Machine-learning estimates, not calculations

Compound; Method; Remark; Work of separation [J/m^2]
cubic V3Sn(110) with a tetragonal MoO2(100) overlayer; ML-estimated r2SCAN+rVV10; -; 4.18
trigonal La2O3(01-11) with a cubic ScAl3(110) overlayer; ML-estimated r2SCAN+rVV10; this method failed a lab check: work of separation; 1.18
hexagonal Nb3S4(10-10) with a rhombohedral Ni3Se2(01-12) overlayer; ML-estimated r2SCAN+rVV10; -; 1.18
rhombohedral InF3(01-12) with a cubic Laves phase PrPt2(110) overlayer; ML-estimated r2SCAN+rVV10; this method failed a lab check: work of separation; 2.73
hexagonal Zr(0001) with a cubic SrMg(111) overlayer; ML-estimated r2SCAN+rVV10; -; 1.97
α-ThSiO4(110) with a rhombohedral RbHoO2(10-14) overlayer; ML-estimated r2SCAN+rVV10; -; 0.88
monoclinic TiO(001) with an orthorhombic CrB(010) overlayer; ML-estimated r2SCAN+rVV10; -; 3.56
La(111) on top of rhombohedral MoB2-type MoB2(10−14); ML-estimated r2SCAN+rVV10; this method has passed no lab check, and failed one on pairs that react; 3.19
rutile CoF2(100) with a cubic SrTiO3(110) overlayer; ML-estimated r2SCAN+rVV10; -; 1.86
tetragonal TiAl(001) with a tetragonal WSi2(001) overlayer; ML-estimated r2SCAN+rVV10; -; 5.03
cubic SrS(100) with a cubic NbO(100) overlayer; ML-estimated r2SCAN+rVV10; this method failed a lab check: work of separation; 1.77
Pm-3m TmTl(100) on Fddd TiSi2(111); ML-estimated r2SCAN+rVV10; -; 2.91
I41/amd Zr9S2(001) on P42/mnm MoO2(001); ML-estimated r2SCAN+rVV10; -; 4.02
pyrite-type PdAs2(110) with a cubic ScPd3(100) overlayer; ML-estimated r2SCAN+rVV10; -; 2.54
rhombohedral RbTbS2(10-14) with a TiSi2-type RuAl2(001) overlayer; ML-estimated r2SCAN+rVV10; -; 0.99
Ni(001) on top of Ti-terminated 211 MAX-type Ti2AlC(0001); ML-estimated r2SCAN+rVV10; this method has passed no lab check, and failed one on pairs that react; 5.3
P4/mmm TiAlN2(001) [rock salt (100)] on Pm-3m RuAl(100); ML-estimated r2SCAN+rVV10; -; 6.25
orthorhombic Sb2Se3(100) with a tetragonal TiAl3(001) overlayer; ML-estimated r2SCAN+rVV10; this method failed a lab check: work of separation; 1.81
tetragonal Ni2B(101) with an orthorhombic TiGe2(111) overlayer; ML-estimated r2SCAN+rVV10; -; 3.4
β-PbF2(111) with a C15 HfMo2(100) overlayer; ML-estimated r2SCAN+rVV10; this method failed a lab check: work of separation; 1.96
Ag(111) on top of Sc-terminated aluminium diboride-type ScB2(0001); ML-estimated r2SCAN+rVV10; this method has passed no lab check, and failed one on pairs that react; 2.75
loellingite FeAs2(010) with a rhombohedral Al2O3(01-12) overlayer; ML-estimated r2SCAN+rVV10; -; 0.5
Pm-3m PrMg(100) on I4/mmm TiAl3(101); ML-estimated r2SCAN+rVV10; -; 2.57
SiO2(001) [P41212] with a tetragonal Ta5Ge3(110) overlayer; ML-estimated r2SCAN+rVV10; this method failed a lab check: work of separation; 2.64